Estimated by a model fitted to DFT

Within ML-estimated r2SCAN+rVV10, scheelite-type ZrGeO4 (103)/orthorhombic RuAs2 (010) is found to have an interfacial work of separation of 0.87 J m-2. Within ML-estimated r2SCAN+rVV10, cubic PrB6 (111)/cubic Yb (111) is found to have an interfacial work of separation of 1.96 J m-2. Cmcm SrSn(111) on Fm-3m NbN(100) was studied in ML-estimated r2SCAN+rVV10, where its interfacial work of separation equals 1.11 J m-2. cubic Ir (100)/tetragonal AgGaS2 (110) was studied in ML-estimated r2SCAN+rVV10 (remark: this method failed a lab check: work of separation), where its interfacial work of separation equals 2.57 J m-2. tetragonal MoSi2 (001)/orthorhombic GeAsSe (001) was studied in ML-estimated r2SCAN+rVV10 (remark: this method failed a lab check: work of separation), where its interfacial work of separation equals 0.62 J m-2. cubic CoGa (110)/cubic Rb2Te (110) was studied in ML-estimated r2SCAN+rVV10 (remark: this method failed a lab check: work of separation), where its interfacial work of separation equals 0.59 J m-2. Pm-3m AuZn(111) on Fm-3m Cu(110) was studied in ML-estimated r2SCAN+rVV10, where its interfacial work of separation equals 2.87 J m-2. Within ML-estimated r2SCAN+rVV10, hexagonal YB2 (11-20)/monoclinic TaAs2 (20-1) is found to have an interfacial work of separation of 2.26 J m-2. Within ML-estimated r2SCAN+rVV10, TiSi2 (001) [Fddd]/cubic Co2MnSi (211) is found to have an interfacial work of separation of 4.34 J m-2. Within ML-estimated r2SCAN+rVV10, Pm-3m RuAl(110) on P-3m1 MgI2(0001) (remark: this method failed a lab check: work of separation) is found to have an interfacial work of separation of 0.37 J m-2. AgMg (110) in contact with Ti2N (101) was studied in ML-estimated r2SCAN+rVV10 (remark: this method has passed no lab check, and failed one on pairs that react), where its interfacial work of separation equals 2.21 J m-2. Within ML-estimated r2SCAN+rVV10, Pm-3m ThRh3(110) on Fd-3m Ge(110) (remark: this method failed a lab check: work of separation) is found to have an interfacial work of separation of 4.25 J m-2. Fm-3m Pb(100) on Fd-3m MgIn2S4(100) was studied in ML-estimated r2SCAN+rVV10 (remark: this method failed a lab check: work of separation), where its interfacial work of separation equals 0.49 J m-2. Within ML-estimated r2SCAN+rVV10, I-43d Y2C3(110) on P4/nmm LaCuOS(102) (remark: this method failed a lab check: work of separation) is found to have an interfacial work of separation of 1.51 J m-2. Within ML-estimated r2SCAN+rVV10, rhombohedral PdCoO2 (01-15)/hexagonal Cr2AlC (0001) is found to have an interfacial work of separation of 3.94 J m-2. trigonal Sc2C (01-11)/orthorhombic Sr2Si (001) was studied in ML-estimated r2SCAN+rVV10 (remark: this method failed a lab check: work of separation), where its interfacial work of separation equals 1.11 J m-2.